compound  space group  case  theory  remark  result
amorphous AlBaMgON (35 at.% Al, 4.4 at.% Ba, 4.4 at.% Mg, 46.1 at.% O and 10.1 at.% N)  -  -  ML-DFT (r2SCAN)  a learned potential made the glass  static relative permittivity 9.6
Be3MoN4  No. 26  -  ML-hybrid DFT (HSE06)  -  predicted Eg 3.24 eV
Ca7CuSnPd2  No. 141  (112) facet  ML-DFT (r2SCAN)  -  work function φ 2.62 eV
SrSb2As2O11  No. 8  -  ML-DFT (r2SCAN)  -  ε_elec from r2SCAN 3.20
K2Fe2PdSe3  No. 115  -  ML-DFT (r2SCAN)  -  G-modulus 17.3 GPa
β-(InxGa1−x)2O3 (x = 0.125)/β-Al0.25In0.5Ga1.25O3 heterojunction on β-Ga2O3(−201)  -  -  an ML model of a dielectric-dependent hybrid with spin–orbit coupling  this method failed a lab check  valence band offset Ev(β-In0.25Ga1.75O3) − Ev(β-Al0.25In0.5Ga1.25O3) -0.24 eV
TbNi(SO4)(OH)3  No. 62  (100) facet  ML-DFT (r2SCAN)  4f levels left out  E_vac − E_VBM 6.42 eV
Sc2GeO5  No. 58  -  ML-DFT (r2SCAN)  -  static relative permittivity 10.7
Ca2Y2Pt3  No. 166  -  ML-DFT (r2SCAN)  -  incompressibility 68 GPa
SnB2Rh2O8  No. 8  temperature: 300 K  ML-DFT (r2SCAN)  -  phonon thermal conductivity of the isotopically pure crystal 21.9 W m-1 K-1
amorphous Si–Se–S (16 at.% Si, 39 at.% Se and 45 at.% S)  -  -  ML-r2SCAN+D3  a learned potential made the glass  formation energy -0.20 eV per atom
Co2Si(001) on MgBr2(0001)  -  -  ML-r2SCAN+rVV10  this method failed a lab check  interfacial work of separation 0.28 J/m2